Output of a DFT surrogate for materials that may not exist (not calculations).

We ran ML-r2SCAN+rVV10 on Re(0001) on a Re-terminated rhenium diboride-structured ReB2(0001) substrate and found that its interface spacing is 2.26 Å.

When Pd(111) on a CuAl2-structured Ni2B(101) substrate is calculated with ML-r2SCAN+rVV10, the interface spacing is 1.75 Å.

We ran ML-r2SCAN+rVV10 on Pd(001) on a monoclinic tungsten trioxide-structured WO3(001) substrate and found that its interface spacing is 1.67 Å.

When Fe(110) on an antifluorite-structured Na2O(111) substrate is calculated with ML-r2SCAN+rVV10, the interface spacing is 2.87 Å.

When Zr(0001) on a V-terminated 211 MAX-structured V2AlC(0001) substrate is calculated with ML-r2SCAN+rVV10, the interface spacing is 2.49 Å.

When Cu3Au(111) on a ZrO2(001) (tetragonal zirconia type) substrate is calculated with ML-r2SCAN+rVV10, the interface spacing is 2.06 Å.

When Mg(0001) on WO2(100) (tugarinovite structure) is calculated with ML-r2SCAN+rVV10, the interface spacing is 1.45 Å.

We ran ML-r2SCAN+rVV10 on Ba(110) on a rock salt-structured HfN(110) substrate and found that its interface spacing is 2.35 Å.

When La(001) on a V-terminated 211 MAX-structured V2AlC(0001) substrate is calculated with ML-r2SCAN+rVV10, the interface spacing is 2.69 Å.

We ran ML-r2SCAN+rVV10 on Pb(111) on a Ti-terminated Mn5Si3-structured Ti5Si3(0001) substrate and found that its interface spacing is 1.72 Å.

We ran ML-r2SCAN+rVV10 on Pd(111) on a SiC(11−20) (4H type) substrate and found that its interface spacing is 1.91 Å.

When Cu3Au(111) on an Al2O3(01−12) (corundum type) substrate is calculated with ML-r2SCAN+rVV10, the interface spacing is 2.13 Å.

We ran ML-r2SCAN+rVV10 on Os(0001) on HfSiO4(101) (zircon structure) and found that its interface spacing is 2.28 Å.

We ran ML-r2SCAN+rVV10 on Re(0001) on a monoclinic tungsten trioxide-structured WO3(−101) substrate and found that its interface spacing is 1.49 Å.

We ran ML-r2SCAN+rVV10 on Ca(111) on a rhombohedral perovskite-structured LaAlO3(11−20) substrate and found that its interface spacing is 1.64 Å.

When Al(111) on a Nb-terminated 211 MAX-structured Nb2AlC(0001) substrate is calculated with ML-r2SCAN+rVV10, the interface spacing is 2.28 Å.